formula & space group & theory & remark & result \\
\hline
LaPb3(110) on top of SiC2N4(110) & - & ML-r²SCAN+rVV10 & this method failed a lab check & work of separation 0.7 J m-2 \\
(110)-oriented MgNb12In2FeSi9 surface & P4/mmm, No. 123 & ML-DFT (r2SCAN) & - & γ_surf 1.8 J m-2 \\
amorphous In52Sn29Ga19 oxide & - & ML-r²SCAN+rVV10 & a learned potential made the glass & modulus of elasticity 116 GPa \\
(10-1)-oriented AlGa3Sn4F20 surface & C2, No. 5 & ML-DFT (r2SCAN) & - & γ_surf 0.4 J m-2 \\